Approximate values from a learned model for known or invented materials (not calculations)

| formula | symmetry | method | absorptive part of the interband relative permittivity at 1 eV |
|---|---|---|---|
| Ti₅Co₄Te | P4/mmm | ML-r²SCAN | 25.1 |